| formula | space group | method | remark | result |
|---|---|---|---|---|
| Cr3Ni5O16 | Cm | ML-r2SCAN+U | - | estimated least direct gap slope with log volume 0.39 eV |
| Co(0001) deposited on Sn-terminated CaSnO3(010) | - | ML-r2SCAN+rVV10 | this method failed a lab check | contact angle 99 degrees |